Machine-learning estimates for real and hypothetical materials

- LaAl$_{0.25}$Lu$_{0.75}$O$_{3}$/LaScO$_{3}$ heterojunction, coherently strained to (001)-oriented NdScO$_{3}$: an ML model of a dielectric-dependent hybrid+SOC (remark: this method failed a lab check) electron barrier from the first layer into the second -0.65 eV
- monolayer MoSi2N4 on Nb2CS2: ML-r2SCAN+rVV10 unrelaxed work of separation 0.33 J/m²
- ordered Ga$_{0.5}$Al$_{0.5}$F$_{3}$ [P312, No. 149]: ML-DFT (r2SCAN) shear modulus 67 GPa
- La5HoAu6 [C2/m]: ML-DFT (r2SCAN) plasma frequency 3.96 eV